Approximate values from a learned model for materials that may not exist (not first-principles results).

Within ML-r2SCAN meta-GGA, Ag$_2$PAl$_2$ (Cmm2, #35) is found to have a −Re(ε)/Im(ε) at a wavelength of 633 nm of 0.03.
LaAg$_4$Al$_8$ (I4/mmm, #139) was studied in ML-r2SCAN meta-GGA, where its absorptive part of the interband relative permittivity at 5 eV equals 4.53.
CaLa$_3$Ge$_2$ (Pmc2$_1$, #26) was studied in ML-r2SCAN meta-GGA, where its spin-orbit-corrected cohesive energy E$_{coh}$ equals 4.23 eV atom⁻¹.
Li$_2$SrCr$_2$Se$_5$ (P3, #143) was studied in ML-HSE06 hybrid DFT, where its estimated energy gap including spin-orbit interaction equals 1.37 eV.
Li$_5$Mn$_7$O$_{16}$ (R3, #146) was studied in ML-r2SCAN+U, where its effective mass of electrons along the crystallographic c axis equals 3.8 m_0.
Within ML-r2SCAN meta-GGA, Sr$_3$Ca$_3$Ti$_4$Mo$_2$O$_{18}$ (C2/m, #12) is found to have a perceptual lightness L* of 47.2.
Within ML-r2SCAN+U, Sr$_3$LuFe$_4$O$_{12}$ (Im$\bar{3}$m, #229) is found to have a Debye sound velocity v$_D$ of 4.48 km s⁻¹.
C$_{10}$H$_{16}$ClNO$_4$ (P2$_1$/m, #11) was studied in ML-r2SCAN + spin-orbit coupling, where its r2SCAN-calculated gap including spin-orbit effects equals 3.85 eV.
Within ML-r2SCAN+rVV10, EuDy2S4 (Pnma) (at 300 K) is found to have a percentage share of four-phonon interactions in the scattering of heat-conducting phonons of 6.4.
Within ML-r2SCAN+rVV10, rhombohedral YBO$_3$(10$\bar{1}$4) with a ZnSnF$_6$(01$\bar{1}$2) overlayer is found to have a shortest interfacial contact distance of 1.95 angstrom.
LiCaBO$_3$ (P2/c, #13) (at 300 K) was studied in ML-r2SCAN meta-GGA, where its percentage contribution of tunneling to thermal conductivity equals 12.9.
ScPd4Ga3 (R-3m) was studied in ML-r2SCAN meta-GGA, where its perceptual lightness L* equals 74.5.
Ca$_6$GeO$_8$ (Cmc2$_1$, #36) was studied in ML-r2SCAN shifted to the HSE06 gap, where its estimated blueshift of the absorption onset from the bandgap equals 0.145 eV.
SrCa2Sn3Te6 (C2/m) (at 300 K) was studied in ML-r2SCAN+rVV10, where its thermal diffusivity of the lattice equals 0.97 mm²/s.
Within ML-r2SCAN meta-GGA, a neutral vacant O site in RbCu$_5$V$_3$O$_{13}$ (P$\bar{1}$, #2) (O-rich) is found to have a change in net magnetisation of 1.28 μB.
KYPbS$_4$ (P2$_1$, #4) was studied in ML-r2SCAN+rVV10 and r2SCAN, where its maximum shear piezoelectric coefficient d equals 11.8 pC/N.
Within ML-r2SCAN shifted to the HSE06 gap, CsRbGeO$_3$ (C2/c, #15) is found to have a refractive-index anisotropy at 589 nm of 0.049.
CuIr$_8$Pt$_2$Rh (Pmmn, #59) was studied in ML-r2SCAN+rVV10, where its absorptive part of the interband relative permittivity at 5 eV equals 5.58.
Within ML-r2SCAN meta-GGA, Sr2MgTa3In4 (P-4m2) is found to have a ħω_p,min of 1.39 eV.
Within ML-r2SCAN meta-GGA, Mg$_5$Ru$_2$Ni (I4/mmm, #139) is found to have a ρ$_{0λ}$ along the best axis of 15.0 ×10⁻¹⁶ Ω m².
RbNaCdCl$_4$ (P2$_1$/m, #11) was studied in ML-HSE06 hybrid DFT, where its electronic contribution to the polarizability equals 16.2 Å³ per formula unit.
Within ML-r2SCAN meta-GGA, Er$_6$Zn$_{23}$Ge (Fm$\bar{3}$m, #225) is found to have a position of the lowest plasmon resonance of 13.2 eV.
Within ML-r2SCAN + spin-orbit coupling, LiSc$_2$PaN$_4$ (Fmm2, #42) is found to have a CB spin splitting of 0.0 meV.
Sb$_{30}$H$_{28}$MgN$_8$O$_6$Se$_2$ (P$\bar{1}$, #2) was studied in ML-r2SCAN+rVV10 shifted to the HSE06 gap, where its α$_{dir}$(589 nm) equals 10.5 per μm.
Within ML-r2SCAN meta-GGA, BaBi$_4$MoPtO$_{12}$ (P312, #149) (at 300 K) is found to have a Λ$_{median}$ of heat-carrying phonons of 5.1 nm.
Within ML-r2SCAN meta-GGA, Pd$_2$Ni$_3$ (Fdd2, #43) is found to have a bulk resistivity times mean free path along the axis where the product is largest of 11.9 ×10⁻¹⁶ Ω m².
FeHfSbO$_6$ (P1, #1) was studied in ML-r2SCAN+U shifted to the HSE06 gap, where its n$_∞$ equals 2.06.
Within ML-r2SCAN+rVV10 shifted to the HSE06 gap, CsAgPb2Cl6 (P1) is found to have a photon energy at which the direct absorption coefficient reaches 1 μm⁻¹ of 3.80 eV.
Within ML-r2SCAN+rVV10 shifted to the HSE06 gap, Rb$_8$Cr$_2$Ga$_2$Se$_{11}$ (P$\bar{1}$, #2) is found to have an α$_{dir}$(589 nm) of 3.3 per μm.
Within ML-r2SCAN+rVV10, Rh(001) on TaC(001) (rock salt structure) (remark: this method failed a lab check) is found to have an effective work of adhesion min(W$_{sep}$, 2γ_metal) of 4.13 J m-2.
Within ML-r2SCAN meta-GGA, Ti3CrSc2 (P6/mmm) is found to have a Debye temperature θ$_D$ of 388 K.
Within ML-r2SCAN meta-GGA, Mg2Rh2In3 (C2/m) is found to have an absorptive part of the interband relative permittivity at 1.5 eV of 18.4.